1. intermetallic SrMg₂RuGa (space group P4/mmm, no. 123): ML-r²SCAN volume 24.3 Å³/atom
2. SrRhCuGe (strontium rhodium copper germanide) (space group P4/nmm, no. 129): ML-r²SCAN volume 21.2 Å³/atom
3. BeTiN₂ (beryllium titanium nitride) (space group P3m1, no. 156): ML-r²SCAN volume 8.83 Å³/atom
4. intermetallic SrBaPt (space group R3m, no. 160): ML-r2SCAN+rVV10 volume 41.1 Å³/atom